Rough figures, taken from calculations and perturbed at random.

Here the energy of the lowest-lying structure found with net charge +2 and pair distance 4.54 Å, referenced to the closest pair for a defect pair of a germanium dopant on a gallium site and a sulfur dopant on a nitrogen site (Ge(Ga)–S(N)) in hexagonal gallium mononitride is given by approximate r2SCAN as -0.5 eV.
For Cd on Ga's site next to Zn on Ga's site in zinc-blende GaP (F-43m), the approximate HSE06 (-/2-) level's depth below the conduction band minimum is about 1.57 eV.
The metastable (3-/4-) level's depth below the conduction band minimum that approximate HSE06 assigns to a defect pair of a magnesium dopant on a hafnium site and a strontium dopant on a hafnium site (Mg(Hf)–Sr(Hf)) in hafnium zirconate (Pc, an ordered alloy) is about 3.99 eV.
Next is H migration by the interstitial mechanism in HfZrO4 (Pc, ordered ferroelectric, charge +1), where approximate r2SCAN puts the migration energy in the (0 1 0) plane at 0.90 eV.
For YC2 on Si(001) (remark: this method failed its lab check), the approximate r²SCAN with HSE06 band edges Ec − EF at the interface is about 0.19 eV.
When a hafnium dopant on a lanthanum site (Hf(La)) in hexagonal lanthanum(III) oxide (P-3m1) (remark: a level of Hf_La(0) may be missing) is treated with approximate HSE06, the metastable (0/-) level's depth below the conduction band minimum is 0.71 eV.
Turning to substitutional In on Si site 2 (3 Co and 4 Si neighbors) in layer 1 of the a-Co0.50Si0.50/Si interface (sample 1), the approximate HSE06 (VASP, unrelaxed) segregation energy E_seg from the bulk amounts to about -0.70 eV.
Estimated Em (3D) for copper diffusing interstitially in scandium(III) oxide (Ia-3, bixbyite, q=+1) (approximate HSE06): about 0.3 eV.
In approximate HSE06, the (0/-) level's depth below the conduction band minimum associated with a defect pair of an oxygen dopant on an arsenic site and an aluminum-site vacancy (O(As)–V(Al)) in B3 aluminium arsenide is about 1.25 eV.
Based on approximate HSE06, the maximum E_saddle among steps that move the dopant for V(La)-mediated Al(La) diffusion in lanthanum(III) oxide (P-3m1, hexagonal, q=-3) (remark: The lowest form's or the saddle's largest moves, in the smaller cell and then in HSE06, add up to over 0.8 Å, so HSE06's value is less sure) is estimated at 1.43 eV.
The approximate r²SCAN+rVV10 with HSE06 band edges number for the Ec − EF at the interface of the Cu(111)–YTaO4(−111) (M′-fergusonite type) interface is 2.14 eV.
